A fitted model's guesses for real and hypothetical materials (not calculations)

junction between KTaO₃ and Ag₀.₅Na₀.₅TaO₃, pseudomorphic on GdScO₃(001) by an ML model of a dielectric-dependent hybrid + SOC (remark: this method failed a lab check) -> electron barrier from KTaO₃ into Na₀.₅Ag₀.₅TaO₃ 0.28 eV
junction between NaNbO₃ and Sr₀.₅Pb₀.₅Sn₀.₇₅Ti₀.₂₅O₃, pseudomorphic on SrTiO₃(001) by an ML model of a dielectric-dependent hybrid + SOC (remark: this method failed a lab check) -> electron barrier from NaNbO₃ into Sr₀.₅Pb₀.₅Sn₀.₇₅Ti₀.₂₅O₃ 1.37 eV